# Estimates from a network trained on simulations (not calculations)

With ML-DFT (r2SCAN), we obtain for amorphous Ta34Ti31Sr29Si6 (at.%) (remark: a learned potential made the glass) an energy of formation ΔE_f of 0.20 eV/atom.
Calculations on Mg6RhIr2 (space group No. 164) with ML-DFT (r2SCAN) yield a bulk resistivity at room temperature of 11.6 μΩ·cm.
Calculations on SrCaRh (space group No. 227) with ML-r2SCAN, quasi-harmonic to first order yield a r²SCAN orientation-averaged coefficient of linear thermal expansion at 300 K of 14.7 10⁻⁶/K.
Calculations on the I4/mcm Hf2Si(211)/F-43m SiC(110) interface with ML-r2SCAN+rVV10 (remark: this method failed a lab check) yield an interface separation energy of 3.72 J/m2.
Calculations on spinel CdSc2Se4 with ML-r2SCAN+rVV10 yield an estimated VBM–CBM gap of 0.86 eV.
Calculations on a dilute Ag solute in Zn (space group Fm-3m) with ML-DFT (r2SCAN) yield an enthalpy of solution from the pure element of 0.24 eV.
Calculations on a P-4m2 Ga2AsP(112) [zincblende (110)]/Fm-3m CdF2(110) heterostructure with ML-r2SCAN+rVV10 with HSE06 band edges yield a valence band discontinuity ΔE_v (positive if higher in Ga2AsP) of 4.86 eV.
Calculations on amorphous Si80Zr12Al8 oxide with ML-DFT (r2SCAN) (remark: a learned potential made the glass) yield a total dielectric constant (electronic + ionic) of 4.88.
Calculations on the Si/a-B0.6Sc0.4O1.5 interface with ML-r2SCAN with hybrid band edges, after melting in r2SCAN (remark: this method failed a lab check) yield a conduction band offset (CBO, barrier for electrons) of 2.26 eV.
Calculations on Ru3Sn on amorphous HfO2 with ML-DFT (r2SCAN) (remark: a learned potential made the glass) yield an unrelaxed W_sep of 0.77 J/m2.
Calculations on C6H19N4O7P (space group No. 4) with ML-DFT (r2SCAN) yield a high-frequency dielectric constant ε_∞ (r2SCAN) of 2.37.
With ML-r2SCAN+rVV10, we obtain for AgVCl6 (space group No. 82) an enthalpy of formation of -1.09 eV/atom.